Task: estimate the ML-r2SCAN meta-GGA result for monoclinic Ga1 Ir2 La2 Zn3 (space group Cm, No. 8).
Answer: elastic stiffness constant C33 109 GPa